ML-r2SCAN+rVV10 predicts that NbW7Se16 (P-6m2) has a CIE L* of 67.4.
ML-r2SCAN meta-GGA predicts that La2GeCo (Amm2) has a CIE L* of 76.4.
ML-r2SCAN meta-GGA gives IrDyGe2 (Pmc2_1) a CIE L* of 72.7.
ML-r2SCAN meta-GGA predicts that SrZnInAg5Au5 (Cm) has a CIE L* of 89.5.
ML-r2SCAN meta-GGA gives Sc8Si3N (R-3m) a CIE L* of 72.3.
ML-r2SCAN meta-GGA gives Rh4YPt7 (P-3m1) a CIE L* of 87.5.
ML-r2SCAN meta-GGA predicts that GdTe3 (gadolinium tritelluride) (Cmcm) has a CIE L* of 73.4.
ML-r2SCAN meta-GGA gives τ-Nb2Co21B6 a CIE L* of 80.4.
ML-r2SCAN meta-GGA predicts that Sr3Ni2RhSi3 (P-62m) has a CIE L* of 73.9.
ML-r2SCAN meta-GGA predicts that Ba4RhAl (Pbam) has a CIE L* of 74.2.
ML-r2SCAN meta-GGA gives Ag2MgGa (P6/mmm) a CIE L* of 86.1.
ML-r2SCAN+rVV10 predicts that Y6Te5S (C2/m) has a CIE L* of 64.0.